# Values estimated by a neural network for possibly hypothetical materials

At the ML-r2SCAN meta-GGA level, the (11-1) surface of InAgS2 in P21/c shows an ionization energy of 5.89 eV.
According to ML-RPBE, the (100) facet of CaNd₂Te₄ in #122 has an E_ads of OH (RPBE) of -0.07 eV.
At the ML-r2SCAN+rVV10 level, Li(110) on Hf-ended SrHfO3(101) (orthorhombic perovskite structure) (remark: this method failed a lab check) shows a work of separation W_sep of 1.24 J/m^2.
According to ML-r2SCAN+rVV10, amorphous As5Se81Te14 (remark: a learned potential made the glass) has a Young modulus of 13.2 GPa.
At the ML-r2SCAN meta-GGA level, Li₂YCuP₂ in #156 shows a ΔHf of -1.04 eV per atom.
According to ML-r2SCAN meta-GGA, the (210) facet of MgFeInO₄ in #10 has an ionization energy of 5.33 eV.
At the ML-r2SCAN and r2SCAN+rVV10 level, C₅H₄ZnN₂O₅ in #4 shows an ε(0) of 4.56.
At the ML-r2SCAN meta-GGA level, the neutral Te vacancy in CoMoTe₄ in #194 (Te-rich) shows an E_f of 1.73 eV.